Machine-learning estimates, not calculations

estimated HSE06 run on monoclinic ZrO2, Ge on Zr's site next to Se on O's site finished: complex binding energy, Ge_Zr(0) + Se_O(0) → Ge_Zr–Se_O(0) = 1.26 eV
ML-estimated HSE06 run on 3C-SiC [F-43m], substitutional B on the C site directly beside the Pt_Si substitutional defect finished: charge-neutral pair binding energy = 1.57 eV
ML-HSE06 run on HfZrO4 [Pc], B-on-Zr substitution and Al occupying one Hf site side by side, an ordered alloy finished: charge-neutral pair binding energy = 1.16 eV
surrogate HSE06 run on cubic BN, nearest-neighbor pair of a tungsten atom occupying a boron site and tin at a boron site finished: binding energy (positive if they attract) (between neutral defects) = 1.75 eV
ML-HSE06 run on bixbyite In2O3, complex of a Ge atom occupying an In site and a Re_In substitution (remark: shallow levels aren't counted) finished: ε(+3/+2) − E_V = 2.04 eV
ML-HSE06 run on monoclinic HfO2, nearest-neighbour configuration of a single K interstitial and an empty O lattice site (remark: shallow levels aren't counted) finished: ε(+3/+2) − E_V = 3.48 eV
ML-predicted HSE06 run on zinc-blende GaAs, Si_As-Cl_i complex finished: Fermi-level-dependent binding energy at the conduction band's bottom = -0.06 eV
ML-estimated HSE06 run on B4 ZnO, O on the Zn sublattice paired with a single Cu interstitial at nearest-neighbour distance finished: binding energy (attraction positive) for O_Zn(+1) + Cu_i(+2) → O_Zn–Cu_i(+3) = 0.2 eV
ML-predicted HSE06 run on bulk 2H-MoS2, Ga_Mo-W_Mo pair (remark: shallow levels aren't counted) finished: 0/-1 ionization level above the VBM = 0.18 eV
estimated HSE06 run on zinc-blende SiGe, substitutional Ga on the Ge site as a nearest neighbour of Ni substituting for Si, an ordered alloy finished: binding energy of the 0 complex = 0.57 eV
ML-HSE06 run on tetragonal SrTiO3 [I4/mcm], silicon at a strontium site beside sodium at a strontium site finished: binding energy of the pair in charge state -1 = -0.06 eV
ML-predicted HSE06 run on silicon, complex of P at a Si site and a C_i interstitial finished: energy gain upon P_Si(+1) + C_i(0) → P_Si–C_i(+1) = 0.42 eV